Estimates, from a fitted model

# ML-estimated characteristic Debye temperature [K]; ML-estimated thermal conductivity λ [W m⁻¹ K⁻¹]; ML-estimated elastic modulus E [GPa]
WGe: 398, 13.3, 290
CeSi2Ir: 284, 12.4, 160
Eu2Ir2S7: 265, 4.34, 110
P42/mmc PrCoH: 247, 4.23, 71
Pnma ZrGaGe: 383, 12.6, 170
CrFe₂O₆: 436, 5.4, 100
W₆NIr₆: 354, 21.4, 460
TiSiMo: 521, 16.1, 290
Pr₀.₉Y₀.₁: 153, 8.2, 40
LaYSSeO: 280, 2.61, 100
Ba₂Ti₂Sb₂F₂O: 235, 1.54, 80
ScMn₂Si₂: 549, 18.0, 220
CaSb: 248, 2.09, 58
Ru2GaGe: 415, 27.1, 270
SrTe₂: 197, 1.42, 51
I4mm PtSSi₃: 369, 13.3, 150